Calculated results with some random noise added

wurtzite GaN (P6₃mc), Mg atom occupying a Ga lattice site complexed with an O atom occupying a N lattice site by approximate HSE06 → binding energy (positive if they attract) (Fermi level at mid-gap) 1.07 eV
alpha-Al₂O₃, Ga atom occupying an Al lattice site complexed with a La atom occupying an Al lattice site by approximate HSE06 → binding energy (positive if they attract) (Ga_Al(0) + La_Al(+1) → Ga_Al–La_Al(+1)) 0.25 eV
monoclinic HfO2 (P21/c), Sn on Hf's site next to Ta on Hf's site by approximate HSE06 (remark: some electrons of Sn_Hf–Ta_Hf(-2) may be the host's own) → binding energy (positive if they attract) (Sn_Hf(-2) + Ta_Hf(0) → Sn_Hf–Ta_Hf(-2)) 0.04 eV
wurtzite AlN (P63mc), O on N's site next to a vacancy of Al by approximate HSE06 (remark: v_Al can rearrange into a lower defect) → binding energy (positive if they attract) (O_N(+1) + v_Al(-1) → O_N–v_Al(0)) 1.9 eV
rhombohedral LaAlO₃ (R-3c), Hf atom occupying an Al lattice site complexed with a vacant Al site by approximate HSE06 (remark: the host may rearrange around Hf_Al–v_Al(+2); the host may rearrange around v_Al(+1)) → binding energy (positive if they attract) (Hf_Al(+1) + v_Al(+1) → Hf_Al–v_Al(+2)) -0.31 eV
zinc-blende CdTe (F-43m), Ga atom occupying a Cd lattice site complexed with a P atom occupying a Te lattice site by approximate HSE06 → binding energy (positive if they attract) (Fermi level at mid-gap) 0.58 eV
bixbyite In₂O₃, C atom occupying an O lattice site complexed with a W atom occupying an In lattice site by approximate HSE06 (remark: a level of C_O–W_In may be missing) → binding energy (positive if they attract) (C_O(+2) + W_In(+3) + 4 e⁻ → C_O–W_In(+1)) 2.34 eV
m-ZrO₂, Sc atom occupying a Zr lattice site complexed with a Ta atom occupying a Zr lattice site by approximate HSE06 → binding energy (positive if they attract) (between neutral defects) 4.2 eV
4H-SiC (P63mc), Ge on Si's site next to a vacancy of Si by approximate HSE06 (remark: Ge_Si–v_Si can rearrange into a lower defect; v_Si can rearrange into a lower defect) → binding energy (positive if they attract) (Fermi level at mid-gap) -0.07 eV
zinc-blende GaAs, N atom occupying an As lattice site complexed with a Se atom occupying an As lattice site by approximate HSE06 (remark: the host may rearrange around N_As–Se_As(-1)) → binding energy (positive if they attract) (N_As(0) + Se_As(+1) + 2 e⁻ → N_As–Se_As(-1)) -0.45 eV
C (Fd-3m), As on C's site next to Mg on C's site by approximate HSE06 → binding energy (positive if they attract) (Fermi level at mid-gap) 2.42 eV
InGaZnO₄ (P2/m), N atom occupying an O lattice site complexed with a vacant Ga site, ordered alloy structure by approximate HSE06 (remark: v_Ga can rearrange into a lower defect) → binding energy (positive if they attract) (Fermi level at the conduction band's bottom) -1.7 eV
CuAu-I ordered InGaAs₂ (P-4m2), S atom occupying an As lattice site complexed with a vacant In site, ordered alloy structure by approximate HSE06 (remark: v_In can rearrange into a lower defect) → binding energy (positive if they attract) (between neutral defects) 1.36 eV
HfZrO4 (Pc), vacancy of O next to interstitial H, an ordered alloy by approximate HSE06 (remark: the atom fills the vacancy) → binding energy (positive if they attract) (v_O(0) + H_i(+1) → v_O–H_i(+1)) 2.64 eV
rutile GeO₂ (P4₂/mnm), Ga atom occupying a Ge lattice site complexed with a Si atom occupying a Ge lattice site by approximate HSE06 → binding energy (positive if they attract) (Ga_Ge(-1) + Si_Ge(0) → Ga_Ge–Si_Ge(-1)) -0.28 eV
2H-MoS₂ (P6₃/mmc), Re atom occupying a Mo lattice site complexed with H at an interstitial site by approximate HSE06 (remark: the donor level of Re_Mo is probably too deep) → binding energy (positive if they attract) (Re_Mo(0) + H_i(0) → Re_Mo–H_i(0)) 0.51 eV
C-type Sc₂O₃, F atom occupying an O lattice site complexed with a N atom occupying an O lattice site by approximate HSE06 → binding energy (positive if they attract) (Fermi level at mid-gap) 0.27 eV
c-BAs, Si atom occupying a B lattice site complexed with a Si atom occupying a B lattice site by approximate HSE06 → binding energy (positive if they attract) (Si_B(+1) + Si_B(+1) + 2 e⁻ → Si_B–Si_B(0)) 0.41 eV
MgO (Fm-3m), Al on Mg's site next to Sc on Mg's site by approximate HSE06 → binding energy (positive if they attract) (Al_Mg(+1) + Sc_Mg(0) → Al_Mg–Sc_Mg(+1)) 0.05 eV
zinc-blende SiGe, B atom occupying a Ge lattice site complexed with a Sn atom occupying a Ge lattice site, ordered alloy structure by approximate HSE06 (remark: B_Ge–Sn_Ge(-1) can rearrange into a lower defect; Sn_Ge(0) can rearrange into a lower defect) → binding energy (positive if they attract) (B_Ge(-1) + Sn_Ge(0) → B_Ge–Sn_Ge(-1)) 0.11 eV
zinc-blende InP, Be atom occupying an In lattice site complexed with a S atom occupying a P lattice site by approximate HSE06 → binding energy (positive if they attract) (between neutral defects) 2.03 eV
Si2N2O (Cmc21), B on Si's site next to a vacancy of N by approximate HSE06 (remark: B_Si–v_N can rearrange into a lower defect; v_N(0) can rearrange into a lower defect; v_N can rearrange into a lower defect) → binding energy (positive if they attract) (between neutral defects) 4.52 eV
hexagonal La₂O₃, F atom occupying an O lattice site complexed with a Hf atom occupying a La lattice site by approximate HSE06 (remark: a level of F_O(0) may be missing) → binding energy (positive if they attract) (F_O(0) + Hf_La(-1) → F_O–Hf_La(-1)) 1.07 eV
beta-Ga₂O₃, Fe atom occupying a Ga lattice site complexed with a Mg atom occupying a Ga lattice site by approximate HSE06 → binding energy (positive if they attract) (between neutral defects) 0.23 eV